Estimated by a model fitted to DFT

Crystal & Symmetry & System & Functional & Remark & Result \\
\hline
m-HfO$_{2}$ & - & P$_{Hf}$–N$_{i}$ & surrogate HSE06 & - & binding energy (positive if they attract) (Fermi level at mid-gap) 1.72 eV \\
wurtzite AlN & P63mc & vacancy of Al next to interstitial C & estimated HSE06 & - & binding energy (positive if they attract) (between neutral defects) 6.05 eV \\
HfZrO$_{4}$ & Pc & La$_{Hf}$–Te$_{O}$, modeled as an ordered alloy & ML-predicted HSE06 & shallow levels aren't counted & transition level above valence band (+1/-1) 2.23 eV \\
4H-SiC & P6$_{3}$mc & substitutional gold impurity at the silicon site paired with a substitutional vanadium impurity at the silicon site & ML-estimated HSE06 & - & binding energy (positive if they attract) (between neutral defects) 1.11 eV \\